Estimates for ideal, clean interfaces

Task: estimate the ML-predicted r2SCAN+rVV10 result for the orthorhombic MoP₂(111)/hexagonal Si₃N₄(10-10) interface (remark: this method failed a lab check: work of separation).
Answer: work of separation 2.3 J/m²

Q: What does ML-predicted r2SCAN+rVV10 give for the hexagonal Ru(10-11)/rhombohedral Cr₂O₃(01-12) interface (remark: this method failed a lab check: work of separation)?
A: The work of separation is 2.2 J/m².

Task: estimate the ML-predicted r2SCAN+rVV10 result for the hexagonal ZrTe(11-20)/orthorhombic ScGe(001) interface.
Answer: work of separation 1.4 J/m²

Task: estimate the ML-predicted r2SCAN+rVV10 result for the orthorhombic RuB₂(100)/trigonal Ta₂N(0001) interface.
Answer: work of separation 5.5 J/m²

Q: What does ML-predicted r2SCAN+rVV10 give for the cubic LaMg₃(100)/rhombohedral Bi(01-12) interface?
A: The work of separation is 1.7 J/m².

Task: estimate the ML-predicted r2SCAN+rVV10 result for the cubic BaTe(100)/orthorhombic CrSBr(001) interface.
Answer: work of separation 0.3 J/m²

Task: estimate the ML-predicted r2SCAN+rVV10 result for the rhombohedral PtCoO₂(01-12)/rhombohedral Ba₂BiSbO₆(11-20) interface (remark: this method failed a lab check: work of separation).
Answer: work of separation 1.2 J/m²

Task: estimate the ML-predicted r2SCAN+rVV10 result for the tetragonal Cu₂ZnGeSe₄(001)/tetragonal K₂HgO₂(001) interface.
Answer: work of separation 0.5 J/m²

Task: estimate the ML-predicted r2SCAN+rVV10 result for the hexagonal Hf₅Ge₃(10-11)/rhombohedral KSmS₂(10-14) interface (remark: this method failed a lab check: work of separation).
Answer: work of separation 1.5 J/m²

Q: What does ML-predicted r2SCAN+rVV10 give for the orthorhombic Ni₂Si(001)/cubic Ta(100) interface?
A: The work of separation is 4.8 J/m².

Task: estimate the ML-predicted r2SCAN+rVV10 result for the orthorhombic Rb₂ZnCl₄(010)/hexagonal MoTe₂(0001) interface.
Answer: work of separation 0.2 J/m²

Task: estimate the ML-predicted r2SCAN+rVV10 result for Pm-3m TaIr3(111) on Pm-3m ScPd3(111).
Answer: work of separation 4.9 J/m²

Task: estimate the ML-predicted r2SCAN+rVV10 result for the trigonal Ti₂O(0001)/cubic Ti₂C(111) interface.
Answer: work of separation 5.4 J/m²

Task: estimate the ML-predicted r2SCAN+rVV10 result for the trigonal Ti₆O(0001)/hexagonal TaB₂(10-11) interface.
Answer: work of separation 4.3 J/m²

Task: estimate the ML-predicted r2SCAN+rVV10 result for the cubic ScRh₃(100)/cubic V₃Sn(100) interface.
Answer: work of separation 5.3 J/m²

Q: What does ML-predicted r2SCAN+rVV10 give for the hexagonal Mg(0001)/trigonal ZrS₂(0001) interface (remark: this method failed a lab check: work of separation)?
A: The work of separation is 0.8 J/m².

Task: estimate the ML-predicted r2SCAN+rVV10 result for the cubic NbN(100)/rhombohedral Bi(01-12) interface.
Answer: work of separation 1 J/m²

Task: estimate the ML-predicted r2SCAN+rVV10 result for the tetragonal TaNi₂(112)/cubic TmAu(100) interface.
Answer: work of separation 3.6 J/m²

Q: What does ML-predicted r2SCAN+rVV10 give for the trigonal ZrTe₂(0001)/hexagonal MoSe₂(0001) interface (remark: this method failed a lab check: work of separation)?
A: The work of separation is 0.3 J/m².

Q: What does ML-predicted r2SCAN+rVV10 give for P-31m SrSb2O6(10-11) on P21/m HfSe3(10-1)?
A: The work of separation is 0.5 J/m².

Q: What does ML-predicted r2SCAN+rVV10 give for the cubic ZrMo₂(110)/monoclinic Cu₂SnS₃(010) interface (remark: this method failed a lab check: work of separation)?
A: The work of separation is 3.6 J/m².

Task: estimate the ML-predicted r2SCAN+rVV10 result for the cubic VIr₃(111)/hexagonal Ti₂GaC(0001) interface.
Answer: work of separation 5.7 J/m²

Task: estimate the ML-predicted r2SCAN+rVV10 result for the tetragonal Ni₂B(110)/tetragonal ZrS(001) interface.
Answer: work of separation 2.3 J/m²

Task: estimate the ML-predicted r2SCAN+rVV10 result for the cubic BaO(100)/tetragonal ZnGa₂Te₄(100) interface.
Answer: work of separation 0.3 J/m²

Q: What does ML-predicted r2SCAN+rVV10 give for the orthorhombic FeAl₆(001)/orthorhombic Hf₃AlN(001) interface?
A: The work of separation is 3 J/m².

Q: What does ML-predicted r2SCAN+rVV10 give for the cubic LaRh₂(110)/hexagonal GaN(11-20) interface (remark: this method failed a lab check: work of separation)?
A: The work of separation is 2.3 J/m².

Task: estimate the ML-predicted r2SCAN+rVV10 result for the tetragonal In(001)/cubic SrF₂(110) interface (remark: this method failed a lab check: work of separation).
Answer: work of separation 0.3 J/m²

Q: What does ML-predicted r2SCAN+rVV10 give for the cubic Cr(110)/cubic InTe(111) interface?
A: The work of separation is 2 J/m².

Task: estimate the ML-predicted r2SCAN+rVV10 result for the orthorhombic PtGe(001)/hexagonal Mg(0001) interface.
Answer: work of separation 1.8 J/m²

Task: estimate the ML-predicted r2SCAN+rVV10 result for the rhombohedral Sr₂NI(0001)/cubic InP(111)B interface.
Answer: work of separation 0.2 J/m²

Q: What does ML-predicted r2SCAN+rVV10 give for the tetragonal Ta₂B(001)/cubic ScS(100) interface?
A: The work of separation is 2.2 J/m².

Task: estimate the ML-predicted r2SCAN+rVV10 result for the hexagonal Ti₃SiC₂(0001)/cubic YAg(111) interface.
Answer: work of separation 3.1 J/m²